Estimates, from a fitted model

ML-estimated static dielectric constant:
NdTiNbO6: 35
MoW0.08Se1.92O6: 15
Sr2Si2FeO7: 9
Mg2Al4As6O17: 7.0
SrHfB2O6: 11
Li0.9Na0.1GeBO4: 6.3
Sc2SO5: 10
NbGaGeO6: 21
SmIn2ClO4: 13
Pr2V4NiO14: 13
Sr2Tl0.98K0.02CuO5.24: 20
TbP2IO9: 9
Sb2O6.4Cl0.6: 11
EuCTaO6: 17
GdTiNbO6: 31
Ca2MgGe2O7: 13
Cu3BaTa2O9: 30
CuSn(GeO3)3: 9
GdGe6N9: 13
Sr2Ti(GeO4)2: 21
LaTaSiO6: 28
EuTiPO6: 18
Pb2Sn0.96Ir0.04SbO6.5: 90
La6Ce3Tm4Mn3O24: 22